Machine-learning estimates, not calculations

Q: What does ML-r2SCAN+rVV10 give for a film of tetragonal Sn (100) on hexagonal Pd2Ge (10-10)?
A: The work of separation is 2.05 J/m².